Estimates from a network trained on simulations

ML-r²SCAN gives Sr2P2S6 in Cm, No. 8 a high-frequency dielectric constant ε_∞ of 4.51.

ML-r²SCAN predicts that CsTl5O8 in C2/m has a high-frequency dielectric constant ε_∞ of 6.04.

ML-HSE06, on the structure from r²SCAN+U gives NiTeO3 (nickel tellurite) in Pnma, No. 62 a high-frequency dielectric constant ε_∞ of 5.05.

ML-r²SCAN predicts that BaZrGe2O7 in C2, No. 5 has a high-frequency dielectric constant ε_∞ of 3.53.

ML-HSE gives Li2ZnTiO4 in Pmn2_1, No. 31 a high-frequency dielectric constant ε_∞ of 3.23.

ML-r²SCAN and r²SCAN+rVV10 gives NbO4 in C2/c, No. 15 a high-frequency dielectric constant ε_∞ of 4.06.

ML-r²SCAN+U and HSE06 gives Cu2InF6 in P-1, No. 2 a high-frequency dielectric constant ε_∞ of 3.87.

ML-HSE gives ZrTaMoO6 in P-31c a high-frequency dielectric constant ε_∞ of 5.05.

ML-r²SCAN+U+rVV10 and HSE06 predicts that Ca2FeO3Br in P4/nmm, No. 129 has a high-frequency dielectric constant ε_∞ of 3.97.

ML-HSE predicts that Cs2Cd2Te3 in P4_12_12, No. 92 has a high-frequency dielectric constant ε_∞ of 5.42.

ML-r²SCAN gives K3TaS4 in P6_3, No. 173 an ε_∞ (r2SCAN) of 3.44.

ML-HSE predicts that MnGaNbO6 in P42nm has a high-frequency dielectric constant ε_∞ of 5.84.

ML-r²SCAN and r²SCAN+rVV10 gives Gd7Zn21B6As22P5 in Cc, No. 9 a high-frequency dielectric constant ε_∞ of 12.8.

ML-r²SCAN gives Sr3O(CO4) in P-1 an ε_∞ (r2SCAN) of 3.03.

ML-r²SCAN predicts that LuY3O6 in Pca2_1, No. 29 has an ε_∞ (r2SCAN) of 3.91.

ML-r²SCAN gives In3AsSe3 in Cm, No. 8 an ε_∞ (r2SCAN) of 8.0.